Machine-learning estimates, not calculations

monoclinic Ga2O3, P-on-O substitution next to Si at a site normally held by O by estimated HSE06 (remark: shallow levels aren't counted) → transition level for +5/+3 relative to the VBM 1.22 eV
monoclinic HfO2, complex of Ag in place of one Hf atom and a Fe atom at an interstitial site by ML-estimated HSE06 → binding energy when E_F lies at mid-gap 1.96 eV
diamond-cubic Ge in Fd-3m, silicon replacing a germanium atom beside chromium replacing a germanium atom by ML-predicted HSE06 → defect-pair binding energy for Cr_Ge(0) + Si_Ge(0) → Cr_Ge–Si_Ge(0) -0.04 eV
wurtzite GaN, F_i defect with the Cr interstitial as its nearest neighbour by ML-estimated HSE06 → binding energy of the complex formed via Cr_i(+1) + F_i(-1) → Cr_i–F_i(0) 0.98 eV